Estimates for ideal, clean interfaces

crystal; method; remark; work of separation [J/m²]
film of Cmcm ZrSi2(010) on Pm-3m RbCaF3(100); ML-estimated r2SCAN+rVV10; this method failed a lab check: work of separation; 1.09
film of I4/mmm TiAl3(001) on Fd-3m Ge(100); ML-estimated r2SCAN+rVV10; this method failed a lab check: work of separation; 3.05
film of Pm-3m SrZrO3(110) on Fd-3m Mg2GeO4(110); ML-estimated r2SCAN+rVV10; -; 3.17
film of Fm-3m Cu(111) on P-3m1 ZrTe2(0001); ML-estimated r2SCAN+rVV10; -; 1.15
I41md NbP(101) on Fm-3m PbTe(111); ML-estimated r2SCAN+rVV10; this method failed a lab check: work of separation; 1.26
I4/mmm In(101) on Pm-3n V3Ge(111); ML-estimated r2SCAN+rVV10; -; 2.79
Pm-3m ScPt3(110) on I41md NbP(101); ML-estimated r2SCAN+rVV10; -; 3.87
Fm-3m Pt(111) on Cmc21 Ca3Ti2O7(110); ML-estimated r2SCAN+rVV10; this method failed a lab check: work of separation; 1.16
P63/mmc WB2(0001) on P-3m1 La2O2S(01-11); ML-estimated r2SCAN+rVV10; this method failed a lab check: work of separation; 1.71
P4/mmm MnIr(101) on P213 RhSi(100); ML-estimated r2SCAN+rVV10; -; 3.6
Be(0001) deposited on Si-terminated RuSi(111); ML-estimated r2SCAN+rVV10; this method has passed no lab check, and failed one on pairs that react; 2.65
film of Fm-3m NdN(100) on Pnma Sn2S3(001); ML-estimated r2SCAN+rVV10; -; 0.88
film of P6_3/mcm Sc5Ge3(10-10) on P-4m2 AlGaAs2(112) [zincblende (110)]; ML-estimated r2SCAN+rVV10; this method failed a lab check: work of separation; 2.18
Pa-3 FeS2(100) on P63mc GaN(11-20); ML-estimated r2SCAN+rVV10; -; 2.37
Rh(001) deposited on Pd2Si(11−21); ML-estimated r2SCAN+rVV10; this method has passed no lab check, and failed one on pairs that react; 4.01
Cmcm ScGe2(001) on Fm-3m TaN(100); ML-estimated r2SCAN+rVV10; -; 2.09